Estimates, from a fitted model

For each compound: ML-estimated bulk modulus [GPa]; ML-estimated highest Γ-point phonon frequency [cm^-1]; ML-estimated volume per atom [Å³ per atom]; ML-estimated ΔH_f [eV per atom]; ML-estimated thermal conductivity [W m⁻¹ K⁻¹]
MnSi₂ 152 480 12.2 -0.28 10
Li₀.₅K₁.₅O₂ 38.8 880 16.2 -1.4 1.3
EuSmO₃ 143 560 14.7 -3.6 3.7
CaAs₁₂Ru₄ 130 310 18.1 -0.44 3.5
Re₅La 216 220 17.7 0.02 11
NiPdO₂ 179 650 10.5 -1.0 46
Na₂MnC₂O₆ 70 1400 11.1 -1.9 2.5
Zr₅Li₄O₁₂ [#143] 126 760 11.4 -3.4 4.2
Ta2SnC 205 620 15.4 -0.45 31
CaLa2Fe2S7 67 390 22 -1.7 1.3
Hf2O 188 420 15.2 -1.9 23
NbTiSi 166 430 15.9 -0.73 22
SmFe₀.₂₅AsRu₀.₇₅O₀.₆F₀.₄ 112 480 17.1 -2.0 2.4
K₀.₉₆₈Sr₀.₀₁Al₀.₉₉Mg₀.₀₃₂Si₂O₆ 71 1100 13.0 -3.2 3.3
CePd₂P₁.₆Sb₀.₄ 95 360 18.3 -1.0 9
RuCrS₃ 94 420 16.2 -0.71 4.8